Surrogate-model predictions

| Crystal | Symmetry | System | Functional | Remark | Result |
|---|---|---|---|---|---|
| SiGe, ordered as zinc blende (the real alloy is random) | - | complex of one In atom in place of a host Si atom and a vacant Si site at nearest-neighbour separation | ML-predicted HSE06 | - | reaction energy gain for In_Si(-1) + v_Si(+1) + h⁺ → In_Si–v_Si(+1) 0.66 eV |
| zinc-blende GaP | - | complex of the Cr interstitial and Be on the Ga sublattice at nearest-neighbour separation | ML-HSE06 | - | binding energy (positive if they attract) (Be_Ga(-1) + Cr_i(+2) → Be_Ga–Cr_i(+1)) 1.18 eV |
| monoclinic HfO2 | P21/c | Ca on Hf's site next to Te on O's site | ML-estimated HSE06 | - | complex binding energy with E_F at the host's own trapped hole's level 1.79 eV |
| rock-salt MgO | - | K in place of one Mg atom beside C on the Mg site | ML-estimated HSE06 | shallow levels aren't counted | energy of the +2/+1 transition below the conduction band bottom 6.16 eV |
| 2H-WS2 | - | single As atom replacing S directly beside Mo occupying one W site | surrogate HSE06 | shallow levels aren't counted | ε(0/-1) − E_V 0.35 eV |
| BeO | P63mc | Ge interstitial carrying total charge 0, wurtzite | surrogate r2SCAN | - | migration barrier 0.99 eV |
| rhombohedral lanthanum aluminate | - | interstitial vanadium diffusion, q=+5 | ML-estimated r²SCAN | - | migration barrier 2.67 eV |
| 4H-SiC | P63mc | extra, interstitial fluorine atom beside substitutional iodine on the silicon sublattice | surrogate HSE06 | shallow levels aren't counted | transition level for -1/-2 relative to the VBM 3.01 eV |
| Ge-I | - | substitutional tellurium on the germanium sublattice next to an oxygen interstitial | ML-HSE06 | - | binding energy evaluated at the conduction band's bottom 0.11 eV |
| diamond cubic Si | Fd-3m | nearest-neighbor pair of a Zn_Si substitution and substitutional Sb on the Si sublattice | ML-HSE06 | - | binding energy (positive if they attract) (between neutral defects) 1.69 eV |
| HfZrO4 | Pc | Fe atom at an interstitial site beside Re at a Hf site, an ordered alloy | surrogate HSE06 | - | defect-pair binding energy for Re_Hf(+1) + Fe_i(0) → Re_Hf–Fe_i(+1) 0.52 eV |
| hexagonal La2O3 | - | interstitial Cu next to a K interstitial | surrogate HSE06 | - | complex binding energy, Cu_i(+3) + K_i(+1) → Cu_i–K_i(+4) -0.22 eV |
| wurtzite AlN | P63mc | Sr-on-Al substitution next to a vacancy on the N sublattice | estimated HSE06 | - | charge-conserving binding energy for Sr_Al(0) + v_N(+2) → Sr_Al–v_N(+2) 3.65 eV |
| SiO2 | P3221 | interstitial C diffusion, α-quartz, charge +2 | ML-HSE06 | - | energy barrier for diffusion (excluding formation) 1.54 eV |
| rutile TiO2 | P42/mnm | Si on Ti's site next to interstitial Fe | ML-predicted HSE06 | - | complex binding energy, Si_Ti(0) + Fe_i(0) → Si_Ti–Fe_i(0) 0.24 eV |
| alpha-Al2O3 | R-3c | one Nb atom in place of a host Al atom as a nearest neighbour of the Si_Al substitutional defect | surrogate HSE06 | shallow levels aren't counted | position of the +3/+2 level above the VBM 3.32 eV |
| monoclinic ZrO2 | - | As on Zr's site next to Fe on Zr's site | ML-estimated HSE06 | - | binding energy of the neutral pair 2.53 eV |
| wurtzite ZnO | - | Mn_i-Ni_i pair | ML-predicted HSE06 | - | binding energy with pair and constituents neutral 0.44 eV |
| litharge-type SnO | - | Si on O's site next to a vacancy of Sn | ML-predicted HSE06 | - | energy gain upon Si_O(+4) + v_Sn(-2) + 2 h⁺ → Si_O–v_Sn(+4) 4.57 eV |
| β-Ga2O3 | - | Mo substituting for Ga directly beside a single In atom replacing Ga | ML-predicted HSE06 | shallow levels aren't counted | (+3/+2) level measured from the valence band maximum 1.31 eV |
| β-Si3N4 | - | P on Si's site next to Y on Si's site | ML-HSE06 | shallow levels aren't counted | energy of the +1/0 transition above the valence band top 0.42 eV |
| bulk 2H-MoS2 | - | Li on Mo's site next to Sr on Mo's site | ML-HSE06 | - | binding energy (positive if they attract) (Li_Mo(0) + Sr_Mo(0) → Li_Mo–Sr_Mo(0)) 2.08 eV |
| InP | F-43m | interstitial Ge carrying total charge 0, zinc-blende | ML-predicted r2SCAN | - | hopping barrier for long-range diffusion 0.79 eV |
| zinc-blende AlAs | - | Te on the As site paired with a Cu interstitial | estimated HSE06 | shallow levels aren't counted | position of the +2/0 level above the VBM 1.45 eV |